* SiAsTe₃ (R3̄, No. 148), I-on-Te substitution, in the growth that favours it most: ML-r2SCAN+rVV10 with HSE06 band edges (remark: further charges may be stable) ΔHf (EF = E_VBM + Eg/2) 1.44 eV
* Cu3Ni3Ag2NO (P1): ML-r2SCAN plasma energy ħω_p 2.61 eV
* R-3m BaNiF6(11-20) on P-43m Cu3NbSe4(110): ML-r2SCAN+rVV10 (remark: this method failed a lab check) work per unit area to separate the interface into two free surfaces 0.70 J m⁻²
* largely disordered HfLu on amorphous ZrO2: ML-r2SCAN (remark: a learned potential made the glass; this method failed a lab check) effective work function 3.52 eV
* amorphous Al₂O₃–largely disordered Zn₃Pt interface: ML-r2SCAN (remark: a learned potential made the glass; this method failed a lab check) effective work function 4.14 eV
* ZrTi₂C (P4/nmm, No. 129): ML-r2SCAN formation energy -0.47 eV atom⁻¹
* amorphous Mg₂Y₂O₅ on top of Ga₂AsSb: ML-r2SCAN with hybrid band edges (remark: a learned potential made the glass; this method failed a lab check) conduction band discontinuity (Mg₂Y₂O₅ relative to Ga₂AsSb) 2.23 eV
* TiNbMoAl3Si3 (Fdd2): ML-r2SCAN bulk modulus 157 GPa
* Nb4Pt4In3Zn (I-42m), (101) surface: ML-r2SCAN+rVV10 work function Φ 4.37 eV
* amorphous B₀.₈Sn₀.₂O₁.₆ on top of GaN: ML-r2SCAN with hybrid band edges (remark: a learned potential made the glass; this method failed a lab check) conduction band discontinuity (B₀.₈Sn₀.₂O₁.₆ relative to GaN) 1.93 eV
* SrCu₃O₃ (Cmmm, No. 65): ML-r2SCAN (remark: without LO-TO splitting) highest Γ-point phonon frequency 610 cm⁻¹
* ScNb₃O₉ (P2₁/m, No. 11), (1 0 0) surface plane: ML-r2SCAN ionization potential (IP) 8.00 eV